Estimated by a model fitted to DFT

hexagonal Tm (0001) with a tetragonal MnPd (001) overlayer by surrogate r2SCAN+rVV10 -> interface separation energy 3.26 J m-2
tetragonal WSi2 (001) with a cubic Ir (110) overlayer by surrogate r2SCAN+rVV10 -> interface separation energy 5.17 J m-2
rhombohedral RbLuS2 (0001) with a tetragonal TiAl (110) overlayer by surrogate r2SCAN+rVV10 (remark: this method failed a lab check: work of separation) -> interface separation energy 0.29 J m-2
trigonal La2O3 (0001) with an A15 W (111) overlayer by surrogate r2SCAN+rVV10 (remark: this method failed a lab check: work of separation) -> interface separation energy 2.84 J m-2